## HfCoAs [Pnma]
ML-r²SCAN results
formation enthalpy: -0.79 eV atom⁻¹